BaV2TeO8 [P2_1/c], Dy_Ba
functional: ML-HSE06
remark: further charges may be stable; 4f levels left out
donor level (0/+) above E_v: 2.25 eV

silica covered by MgSc
functional: ML-r²SCAN
remark: a learned potential made the glass
unrelaxed W_sep: 1.87 J m-2

samarium/SiGe(001) stack
functional: ML-r²SCAN
interfacial energy: -2.38 J m-2

BiAlO3 [R3c], Ag_i
functional: an ML model of the study of a defect (r²SCAN, against HSE06's band edges)
remark: further charges may be stable
formation energy of the defect with the Fermi level at mid-gap, under growth conditions that favour it: 5.57 eV

CoCaAu2Zn2 [P-3m1]
functional: ML-r²SCAN
ω_p: 4.05 eV

PrV5Hg2 [Immm]
functional: ML-r²SCAN
incompressibility: 84 GPa

F-43m InAs(110) on P6322 CaTa4O11(10-12)
functional: ML-r²SCAN+rVV10 with HSE06 band edges
valence band offset E_v(InAs) − E_v(CaTa4O11): 2.93 eV

Sc3PbC [Pm-3m], Pb and C on each other's sites, charge: 0
functional: ML-r²SCAN
ΔE for site exchange of a nearby atom pair: 6.69 eV

Na(110) on Ta2Si(101) (CuAl2 structure)
functional: ML-r²SCAN+rVV10
remark: this method failed a lab check
work of separation (WoS): 1.36 J m-2

β-Al0.25In0.25Ga1.5O3/β-Al1.5In0.25Ga0.25O3 on β-AlIn0.5Ga0.5O3(001)
functional: an ML model of a dielectric-dependent hybrid + SOC
remark: this method failed a lab check
conduction band offset E_c(β-Al1.5In0.25Ga0.25O3) − E_c(β-Al0.25In0.25Ga1.5O3): 0.82 eV

Sm2RhN3 [Immm]
functional: ML-r²SCAN
formation enthalpy: -1.15 eV/atom

Mn3TiTe4 [Pmn2_1]
functional: ML-DD-r²SCANH with spin-orbit coupling
predicted bandgap energy: 1.52 eV